Surrogate-model predictions

We ran ML-predicted r2SCAN+rVV10 on tetragonal Ta₅Ge₃(110) on an orthorhombic TiGe₂(010) substrate and found that its work of separation is 3.43 J/m2.

We ran ML-predicted r2SCAN+rVV10 on the interface between Sr(111) and rutile-type GeO₂(110) (remark: this method failed a lab check: a work of adhesion's change between two substrates) and found that its work of separation is 2.36 J/m2.

When Na(110) on B-ended Mo2B(001) (CuAl2 structure) is calculated with ML-predicted r2SCAN+rVV10 (remark: this method has passed no lab check, and failed one on pairs that react), the work of separation is 1.63 J/m2.

We ran ML-predicted r2SCAN+rVV10 on tetragonal RuO₂(100) on an orthorhombic CaAg(001) substrate and found that its work of separation is 2.8 J/m2.

We ran ML-predicted r2SCAN+rVV10 on Pm-3m ZrIr3(111) on Pnma SrCaSi(001) (remark: this method failed a lab check: work of separation) and found that its work of separation is 2.61 J/m2.

We ran ML-predicted r2SCAN+rVV10 on Im-3m Cs(100) on C2/m Sc2Si2O7(010) (remark: this method failed a lab check: work of separation) and found that its work of separation is 0.49 J/m2.

We ran ML-predicted r2SCAN+rVV10 on cubic Cu(111) on an orthorhombic GeF₂(011) substrate (remark: this method failed a lab check: work of separation) and found that its work of separation is 0.57 J/m2.

We ran ML-predicted r2SCAN+rVV10 on cubic BaSnO₃(110) on an orthorhombic ZrO₂(110) substrate and found that its work of separation is 1.76 J/m2.

We ran ML-predicted r2SCAN+rVV10 on Fm-3m ErSb(100) on P-3m1 Ag2F(01-11) and found that its work of separation is 1.51 J/m2.

We ran ML-predicted r2SCAN+rVV10 on P4/mmm CoPt(100) on Cmcm Al2TiO5(011) (remark: this method failed a lab check: work of separation) and found that its work of separation is 0.99 J/m2.

When cubic LaBi(100) on a cubic Ti₃InN(100) substrate is calculated with ML-predicted r2SCAN+rVV10, the work of separation is 1.39 J/m2.

We ran ML-predicted r2SCAN+rVV10 on tetragonal Gd₂BiO₂(101) on a cubic FeRh(110) substrate and found that its work of separation is 2.03 J/m2.

We ran ML-predicted r2SCAN+rVV10 on tetragonal SrS₂(112) on a tetragonal Cu₂ZnGeSe₄(001) substrate and found that its work of separation is 0.85 J/m2.

We ran ML-predicted r2SCAN+rVV10 on cubic GeTe(111) on a trigonal ZrS₂(0001) substrate and found that its work of separation is 0.31 J/m2.

We ran ML-predicted r2SCAN+rVV10 on cubic SrPd₂(110) on an orthorhombic Bi₂Al₄O₉(010) substrate (remark: this method failed a lab check: work of separation) and found that its work of separation is 1.89 J/m2.

When hexagonal Ti(0001) on a trigonal CaSb₂O₆(10-12) substrate is calculated with ML-predicted r2SCAN+rVV10 (remark: this method failed a lab check: work of separation), the work of separation is 5.55 J/m2.

We ran ML-predicted r2SCAN+rVV10 on cubic Bi₂Ru₂O₇(100) on a tetragonal IrO₂(110) substrate and found that its work of separation is 1.84 J/m2.

When Fm-3m HoS(100) on Pm-3m Ti3InN(100) is calculated with ML-predicted r2SCAN+rVV10, the work of separation is 1.86 J/m2.

When orthorhombic SrZnO₂(001) on a trigonal HfSe₂(0001) substrate is calculated with ML-predicted r2SCAN+rVV10, the work of separation is 0.49 J/m2.

We ran ML-predicted r2SCAN+rVV10 on Li(110) on BaF2(110) (fluorite structure) (remark: this method failed a lab check: a work of adhesion's change between two substrates) and found that its work of separation is 0.62 J/m2.

When orthorhombic CrB₄(100) on a hexagonal YSi₂(10-10) substrate is calculated with ML-predicted r2SCAN+rVV10, the work of separation is 3.8 J/m2.

We ran ML-predicted r2SCAN+rVV10 on hexagonal MoP(0001) on a tetragonal La₂Pd₂O₅(110) substrate (remark: this method failed a lab check: work of separation) and found that its work of separation is 2.3 J/m2.

We ran ML-predicted r2SCAN+rVV10 on hexagonal BaAg₅(0001) on a tetragonal RuIn₃(001) substrate (remark: this method failed a lab check: work of separation) and found that its work of separation is 1.7 J/m2.

We ran ML-predicted r2SCAN+rVV10 on the interface between RuAl(110) and baddeleyite-type ZrO₂(001) (remark: this method failed a lab check: a work of adhesion's change between two substrates) and found that its work of separation is 1.81 J/m2.